All values below are estimates from a machine-learned model of what the named method would give, not calculations or measurements. Some random noise has been added.

If you need the segregation energy (negative when the best interface site is more stable than a site inside the semiconductor) for the RuO2 (rutile type)/Si(110) heterointerface hosting the C-on-Si substitution (remark: an idealized interface), ML-r2SCAN gives -0.77 eV.
Turning to substitutional C on the Si site at the interface between Er3Si5 and Si(110) (remark: an idealized interface), the ML-r2SCAN minimum segregation energy (interface minus semiconductor interior, at the most favourable site) amounts to about -0.8 eV.
Note that the ML-r2SCAN best-site segregation energy for HfB2 on Si(001) with a single Co interstitial at the interface (remark: an idealized interface) is about -2.5 eV.
Our ML-r2SCAN estimate of the solute segregation energy (energy with the dopant at its preferred interface site less that with it in the semiconductor) for a single Ta interstitial at the interface of NbNi3 on Si(001) (remark: an idealized interface) is -2.64 eV.
In the case of HfRu on Si(110) with a substitutional Se atom at the interface (remark: an idealized interface), the interfacial segregation energy (energy at the preferred interface site, taking the semiconductor interior as zero) from ML-r2SCAN is about -2.1 eV.
For reference, the ML-r2SCAN interface segregation energy (lowest-energy interface site minus semiconductor bulk site) for an interstitial Ag atom at an interface site in the Sb (arsenic type)/Ge(110) stack (remark: an idealized interface) is -2.27 eV.
Using ML-r2SCAN, we find that the segregation energy for substitutional P on the Si site at the Si(001) face beneath a layer of RuO2 (remark: an idealized interface) is about -1.55 eV.
The entry for an interstitial Ni atom in the interfacial region of K/SiGe(110) (remark: an idealized interface) records the ML-r2SCAN interfacial segregation energy as -1.13 eV.
The interfacial dopant segregation energy obtained with ML-r2SCAN for TiSi (FeB type) on SiGe(001) with a single P atom replacing Si at the interface (remark: an idealized interface) is about -1.39 eV.
Our ML-r2SCAN estimate of the interfacial segregation energy for the PdSn3/Si(110) interface with the vanadium interstitial (remark: an idealized interface) is -1.6 eV.
In the ML-r2SCAN description of an interstitial Zn atom located at the Si(111)/Al boundary (remark: an idealized interface), the energy of segregation (dopant at the optimal interface site minus dopant in the semiconductor) is about -2.5 eV.
